# A fitted model's guesses for possibly hypothetical materials (not simulated directly)

Compound & Space group & System & Theory & Result \\
\hline
PdAs2S4 & Pca21 & at 300 K & ML-r2SCAN+rVV10 & isotope-pure lattice thermal conductivity (LTC) 2.69 W m-1 K-1 \\
NpSiTeS$_2$O & P6$_3$mc & temp. 300 K & ML-r2SCAN+U & isotope-pure lattice thermal conductivity (LTC) 5.3 W m-1 K-1 \\
Mg$_4$Se$_3$O & Pmmn & - & ML-r²SCAN & r2SCAN-BTE orientationally averaged lattice thermal conductivity at 300 K in the isotopically pure limit 4.5 W m-1 K-1 \\
LiEu$_2$CN$_2$Br$_3$ & Fd-3m & temp. 300 K & ML-r²SCAN & isotope-pure lattice thermal conductivity (LTC) 0.94 W m-1 K-1 \\
Ti$_2$NiO$_5$ & Cmcm & temp. 300 K & ML-r²SCAN & isotope-pure lattice thermal conductivity (LTC) 8.3 W m-1 K-1 \\
InGeTe$_3$ & R-3 & temperature: 300 & ML-r2SCAN+rVV10 & r2SCAN-BTE orientationally averaged lattice thermal conductivity at 300 K in the isotopically pure limit 1.83 W m-1 K-1 \\
AlSr$_2$BaN$_3$ & Cmcm & temp. 300 K & ML-r²SCAN & isotope-pure lattice thermal conductivity (LTC) 3.3 W m-1 K-1 \\
Mn$_2$Rb$_3$H$_9$ & R-3c & - & ML-r²SCAN & r2SCAN-BTE orientationally averaged lattice thermal conductivity at 300 K in the isotopically pure limit 1.59 W m-1 K-1 \\
RuBaN$_3$ & C2/m & temp. 300 K & ML-r²SCAN & isotope-pure lattice thermal conductivity (LTC) 2.26 W m-1 K-1 \\
Na2B4O7 & I41cd & at 300 K & ML-r²SCAN & isotope-pure lattice thermal conductivity (LTC) 1.98 W m-1 K-1 \\
W$_3$Lu$_2$Ca$_6$O$_{18}$ & R3c & temp. 300 K & ML-r²SCAN & isotope-pure lattice thermal conductivity (LTC) 1.92 W m-1 K-1 \\
Ge2S3 & I213 & at 300 K & ML-r2SCAN+rVV10 & isotope-pure lattice thermal conductivity (LTC) 0.73 W m-1 K-1 \\
MgRb$_2$As$_2$O$_7$ & P4$_2$/mnm & temp. 300 K & ML-r²SCAN & isotope-pure lattice thermal conductivity (LTC) 1.34 W m-1 K-1 \\
ScBeAl7GeP10 & P-4m2 & temperature: 300 & ML-r²SCAN & r2SCAN-BTE orientationally averaged lattice thermal conductivity at 300 K in the isotopically pure limit 40 W m-1 K-1 \\
Bi$_2$Sr$_3$Ba$_3$Sb$_2$ & Cmmm & temperature: 300 & ML-r2SCAN+rVV10 & r2SCAN-BTE orientationally averaged lattice thermal conductivity at 300 K in the isotopically pure limit 0.75 W m-1 K-1 \\
W$_3$Sm$_6$Se$_{14}$ & P3 & - & ML-r2SCAN+rVV10 & r2SCAN-BTE orientationally averaged lattice thermal conductivity at 300 K in the isotopically pure limit 1.25 W m-1 K-1 \\